Machine-learning estimates, not calculations

compound  space group  system  theory  remark  result
rock-salt MgO  -  +1 state of P in interstitial configuration  estimated HSE06  -  migration energy 1.4 eV
zinc-blende SiC  -  C on Si's site next to Ge on C's site  surrogate HSE06  shallow levels aren't counted  E(+1/0) − E_VBM 0.64 eV
zinc-blende GaAs  -  Ta on Ga's site next to a vacancy of As  ML-HSE06  shallow levels aren't counted  transition level above valence band (0/-1) 1.01 eV
bcc Nb  -  interstitial B atom  surrogate r2SCAN  -  hopping barrier for long-range diffusion 0.96 eV
CdTe  F-43m  N migration by the interstitial mechanism, zinc-blende, charge +1  ML-estimated r2SCAN  -  migration energy 0.82 eV
α-quartz GeO2  -  W on Ge's site next to a vacancy of O  surrogate HSE06  shallow levels aren't counted  distance of the +1/0 level below the conduction band 1.75 eV
bulk 2H-MoS2  -  substitutional scandium on the molybdenum sublattice next to a missing molybdenum atom  ML-estimated HSE06  shallow levels aren't counted  transition level above valence band (-1/-2) 0.54 eV
rutile SnO2  P42/mnm  Cd in place of one Sn atom paired with Ta replacing a Sn atom  ML-HSE06  -  energy lowering upon pairing, Cd_Sn(0) + Ta_Sn(+1) → Cd_Sn–Ta_Sn(+1) 0.5 eV
InGaZnO4  P2/m  Al on Ga's site next to Se on O's site, an ordered alloy  surrogate HSE06  -  charge-conserving binding energy for Al_Ga(0) + Se_O(0) → Al_Ga–Se_O(0) -0.07 eV
tetragonal SrTiO3  I4/mcm  Hf substituting for Sr directly beside one La atom in place of a host Ti atom  ML-predicted HSE06  -  reaction energy gain for Hf_Sr(+2) + La_Ti(0) → Hf_Sr–La_Ti(+2) 0.26 eV
monoclinic ZrO2  P21/c  Zn_Zr-Li_i pair  surrogate HSE06  -  binding energy of the pair in charge state +2 0.49 eV
zinc-blende SiGe  -  N_i-O_i complex, an ordered alloy  ML-estimated HSE06  -  binding energy with pair and constituents neutral 0.83 eV
theta-Al2O3  C2/m  nearest-neighbour pair of the Zr-on-Al substitution and Be substituting for Al  surrogate HSE06  shallow levels aren't counted  energy of the -1/-2 transition below the conduction band bottom 0.23 eV
beta-Si3N4  P63/m  S at a site normally held by N next to Sr at a site normally held by Si  ML-HSE06  shallow levels aren't counted  transition level for +1/0 relative to the VBM 1.34 eV
zinc-blende InP  -  Al_In-Be_In complex  ML-estimated HSE06  -  reaction energy gain for Al_In(0) + Be_In(-1) → Al_In–Be_In(-1) -0.06 eV
wurtzite AlN  -  Mn_Al-Na_i complex  ML-HSE06  -  equilibrium binding energy at mid-gap 0.87 eV
monoclinic HfO2  P21/c  Cu_i-Fe_i pair  estimated HSE06  shallow levels aren't counted  +2/+1 level relative to the VBM 3.27 eV
bulk 2H-WS2  -  nearest-neighbor pair of interstitial Mn and substitutional In on the W sublattice  ML-estimated HSE06  -  Fermi-level-dependent binding energy at the valence band's top 1.56 eV
wurtzite GaN  -  nearest-neighbor pair of a Sb_Ga substitution and substitutional C on the Ga sublattice  ML-estimated HSE06  shallow levels aren't counted  position of the +2/+1 level above the VBM 2.57 eV
zinc-blende ZnTe  -  Re_Zn-Si_Zn complex  surrogate HSE06  -  energy gain upon Re_Zn(0) + Si_Zn(0) → Re_Zn–Si_Zn(0) 0.36 eV
silicon  -  H at an interstitial site as a nearest neighbour of the Si_i defect  ML-predicted HSE06  -  neutral-state association energy 2.33 eV
bixbyite In2O3  -  nearest-neighbour pair of an extra Fe atom between lattice sites and Mo substituting for In  ML-estimated HSE06  -  association energy for Mo_In(+2) + Fe_i(+1) → Mo_In–Fe_i(+3) -0.52 eV
ZnSe  F-43m  mobile interstitial Ru carrying total charge +3, zinc-blende  estimated r2SCAN  -  energy barrier for diffusion (excluding formation) 1.03 eV
rhombohedral LaAlO3  -  Br(i) [+1]  estimated r2SCAN  -  activation energy for migration 1.53 eV
bixbyite Y2O3  -  Li-on-Y substitution and one Na atom in an interstitial position side by side  estimated HSE06  -  binding energy (attraction positive) for Li_Y(0) + Na_i(+1) → Li_Y–Na_i(+1) 0.84 eV
SnO  -  Si in interstitial configuration in charge state +4, tetragonal  estimated HSE06  -  long-range migration barrier 1.42 eV
Sc2O3  Ia-3  Zr_i in the +2 charge state, bixbyite  surrogate HSE06  -  migration barrier 2.11 eV
wurtzite BeO  -  Pd_i(+1)  ML-predicted r2SCAN  -  kinetic barrier to long-range diffusion 1.11 eV
hafnon, HfSiO4  -  Nb at a Si site paired with Te substituting for O  ML-predicted HSE06  shallow levels aren't counted  E(-1/-2) − E_VBM 6.79 eV
bulk 2H-WSe2  -  H interstitial paired with interstitial K  ML-HSE06  -  binding energy (positive if they attract) (H_i(0) + K_i(+1) + e⁻ → H_i–K_i(0)) 0.21 eV
diamond (C)  -  Co_i defect paired with an extra Ni atom between lattice sites at nearest-neighbour distance  ML-HSE06  -  defect-pair binding energy for Co_i(+1) + Ni_i(+1) → Co_i–Ni_i(+2) -0.93 eV
anatase TiO2  -  Ge on Ti's site next to S on O's site  surrogate HSE06  shallow levels aren't counted  transition level above valence band (+8/+6) 1.11 eV